Learned estimates of DFT results for possibly hypothetical materials

Compound & Symmetry & System & Method & Remark & Result \\
\hline
junction between Pb0.5Ba0.5HfO3 and LaLu0.25Sc0.75O3 (substrate: K0.5Na0.5Ta0.5Nb0.5O3(001)) & - & - & an ML model of a dielectric-dependent hybrid+SOC & this method failed a lab check & conduction band lineup (second layer measured from the first layer) 2.21 eV \\
TlBiOSe & P4/nmm & - & ML-HSE06 hybrid DFT & - & predicted band gap 0.81 eV \\
(0001)-oriented Na2BaPbBr6 surface & R3 & - & ML-r2SCAN+rVV10 & - & surface energy σ 0.24 J m-2 \\
HoNi4Ge & F-43m & - & ML-r2SCAN meta-GGA & - & elastic shear modulus 48.9 GPa \\
interface between europium disilicide and H-terminated diamond(110) & - & - & ML-r2SCAN meta-GGA & - & interfacial energy 0.04 J m-2 \\
Hf4C3 & C2/m & - & ML-r2SCAN, from the Fermi surface & - & average unscreened plasma frequency 3.56 eV \\
Ge4SnS6 & Cc & - & ML-r2SCAN meta-GGA & - & r2SCAN electronic dielectric constant 7.85 \\
Sr3BeO8 & P1 & - & ML-r2SCAN and HSE06 & - & static relative permittivity 9.8 \\
Ag2IBr & I-42d & - & ML-r2SCAN+rVV10 & - & average electron effective mass 0.230 m₀ \\
melt-quenched amorphous Zn0.36In0.35Sn0.23Hf0.06O1.465 & - & - & ML-r2SCAN+rVV10 & a learned potential made the glass & formation energy per atom -1.85 eV atom⁻¹ \\
TiPd6In & P4/mmm & - & ML-r2SCAN meta-GGA & - & predicted band gap 0.00 eV \\
In0.0625Ga0.9375N/GaN on AlN(0001) & - & - & ML-HSE06+SOC & this method failed a lab check & valence band lineup (first layer measured from the second layer) 0.10 eV \\
Mg2FeO4 & Cmmm & Mg diffusion via vacancies, ion charge: 2, path: the easiest & ML-r2SCAN on a learned potential's paths & - & diffusion energy barrier 0.83 eV \\
NbVGa & Pnma & - & ML-r2SCAN meta-GGA & - & plasma frequency 3.06 eV \\
Li7NbO6 & R3 & Li and Nb on each other's sites, charge: 0 & ML-r2SCAN meta-GGA & - & total energy change on exchanging the positions of two nearby atoms 2.11 eV \\
tantalum diselenide/zirconium diselenide monolayer junction & - & - & ML-r2SCAN+rVV10 & - & Wad (unrelaxed) 0.26 J m-2 \\